According to ML-r2SCAN, CaTlInAu in R-3m has an intrinsic resistivity at 300 K of 23.8 micro-ohm cm.
At the ML-r2SCAN level, an amorphous SiO2/HfO2 gate stack with 75% La–25% Ga oxide dipole layer (remark: a learned potential made the glass; this method failed a lab check; the HfO2 is largely crystalline) shows a Vt shift of -0.517 V.
At the ML-r²SCAN+U level, Ba2ScO4 in P21/c shows a hole effective mass mh* of 7.6 m_e.
At the ML-r2SCAN level, V2WMn3 in P4/mmm shows an intraband plasma frequency of 4.36 eV.
According to ML-r2SCAN, amorphous Fe66Ni25B9 (remark: a learned potential made the glass; the modulus is about 15% above a fully relaxed glass's) has an E of 145 GPa.
According to ML-r2SCAN, the NiSnO (1 0 0) surface in P4/nmm has an electron work function of 4.30 eV.
At the ML-r2SCAN level, Fe3Ru2Ir3 in P4/mmm shows a G-modulus of 143 GPa.
According to ML-r²SCAN+rVV10 with HSE06 band edges, a film of InSe(0001) [P63/mmc] on AlSb(110) has a VBO (film − the substrate) of -0.67 eV.